Within ML-r2SCAN+rVV10 with HSE06 band edges, I41/amd Sn(110) on F-43m TbNiSb(110), fit 3 (remark: this method failed a lab check; 4f levels left out) is found to have a φBn of 0.14 eV.

CaNdSmZrN₄ in #42 was studied in ML-r²SCAN, where its elastic shear modulus equals 98 GPa.

CrBaSe4 in P2/m was studied in ML-HSE, where its predicted bandgap energy equals 0.00 eV.

Within ML-HSE06 + spin-orbit coupling, In0.5Al0.0625Ga0.4375P/Al0.3125Ga0.6875As0.8125P0.1875 on Al0.5Ga0.5P(001) (remark: this method failed a lab check) is found to have a VBO (In₀.₅Al₀.₀₆₂₅Ga₀.₄₃₇₅P relative to Al₀.₃₁₂₅Ga₀.₆₈₇₅As₀.₈₁₂₅P₀.₁₈₇₅) of -0.26 eV.

SiGe with an a-LuPrO₃ overlayer was studied in ML-r2SCAN with hybrid band edges (remark: a learned potential made the glass; this method failed a lab check; 4f levels left out), where its conduction band offset (LuPrO₃ relative to SiGe) equals 2.16 eV.

Within ML-r2SCAN with HSE06 band edges, O incorporated on the P sublattice (O_P) in Zn₃Si₂Ge₃P₆ in #217 (remark: further charges may be stable) is found to have a transition level ε(0/−) measured from the VBM of 0.79 eV.

Within ML-r2SCAN with HSE06 band edges, Sb incorporated on the Ge sublattice (Sb_Ge) in BeMg₃GeN₄ in #88 (Δμ at the growth limit of lowest defect ΔHf) (remark: further charges may be stable) is found to have a formation energy with the Fermi level at midgap of 1.69 eV.

CsNaO in #139 was studied in ML-r²SCAN, where its static k value equals 11.4.

Within ML-r2SCAN with HSE06 band edges, ZrAl₃ on top of ZnO(0001) (remark: this method failed a lab check) is found to have a φBn of -0.76 eV.

Within ML-r2SCAN+U, Sr₂Tm₃CoB₄O₁₅ in #155 is found to have a formation energy of -2.99 eV per atom.

Co20Ga3B6 in Fm-3m was studied in ML-r²SCAN, where its bare plasma frequency ωpl equals 2.47 eV.

Within ML-r2SCAN+rVV10, a (010) slab of H₁₄C₁₃O₆F₂ in #14 is found to have a VBM depth below vacuum of 5.74 eV.

Mg₄TeS₃F₂₄ in #15 was studied in ML-r2SCAN+rVV10, where its elastic shear modulus equals 20.0 GPa.

a cubic LiGa(100)/cubic RbF(100) stack was studied in ML-r2SCAN+rVV10 (remark: this method failed a lab check), where its interfacial work of separation equals 0.50 J m-2.

A (011̄3) slab of CdPt₃O₇ in #156 was studied in ML-r²SCAN, where its surface energy σ equals 1.33 J m-2.

Within ML-r2SCAN+rVV10 with HSE06 band edges, Pm-3m YZn(100) on P-3m1 CaZn2As2(0001) (remark: this method failed a lab check) is found to have a φBn of 0.64 eV.